Surrogate-model predictions for possibly hypothetical materials (not calculations):

Within ML-r2SCAN, Ag3 O2 Rb1 (space group P-3m1) is found to have a highest long-wavelength LO phonon frequency ω<sub>LO</sub> of 553 cm-1.

Ho1 Rb1 Te3 Zn1 (space group Cmcm) was studied in ML-r2SCAN+rVV10, where its highest long-wavelength LO phonon frequency ω<sub>LO</sub> equals 196 cm-1.

Co2 F6 Mg1 (space group P4<sub>2</sub>/mnm) was studied in ML-r2SCAN+U, where its highest long-wavelength LO phonon frequency ω<sub>LO</sub> equals 569 cm-1.

As4 Ba3 Cu2 Mg2 (space group P4<sub>2</sub>/mnm) was studied in ML-r2SCAN, where its highest long-wavelength LO phonon frequency ω<sub>LO</sub> equals 295 cm-1.

Cl1 Dy1 O4 Se1 (space group C2/m) was studied in ML-r2SCAN, where its highest long-wavelength LO phonon frequency ω<sub>LO</sub> equals 1006 cm-1.

Within ML-r2SCAN, B2 Ca1 H11 N1 (space group Pnma) is found to have a highest long-wavelength LO phonon frequency ω<sub>LO</sub> of 3117 cm-1.

Within ML-r2SCAN+rVV10, H1 I1 Te1 Ti1 (space group P3m1) is found to have a highest long-wavelength LO phonon frequency ω<sub>LO</sub> of 1294 cm-1.

Within ML-r2SCAN, Ga1 In1 O3 (space group R32) is found to have a highest long-wavelength LO phonon frequency ω<sub>LO</sub> of 662 cm-1.